Machine-learning estimates for real and hypothetical materials (not calculations).

With ML-HSE06 + SOC, we obtain for AlAs/CdS0.25Se0.75 on GaAs(110) (remark: this method failed a lab check) a valence-band offset (AlAs minus CdS0.25Se0.75) of 0.3 eV.
With ML-HSE06 + SOC, we obtain for the GaAs0.5625P0.4375–In0.4375Al0.4375Ga0.125P heterointerface, coherently strained to (001)-oriented GaAs (remark: this method failed a lab check) a valence-band offset (GaAs0.5625P0.4375 minus In0.4375Al0.4375Ga0.125P) of 0.6 eV.
With ML-HSE06 + SOC, we obtain for In0.5Ga0.5As0.9375Sb0.0625/Al0.5625Ga0.4375As0.625Sb0.375 on InP(001) (remark: this method failed a lab check) a valence-band offset (In0.5Ga0.5As0.9375Sb0.0625 minus Al0.5625Ga0.4375As0.625Sb0.375) of 0.0 eV.
Calculations on the aluminum phosphide–In0.4375Al0.125Ga0.4375P heterointerface, coherently strained to (110)-oriented InAs with ML-HSE06 + SOC (remark: this method failed a lab check) yield a valence-band offset (AlP minus In0.4375Al0.125Ga0.4375P) of -0.3 eV.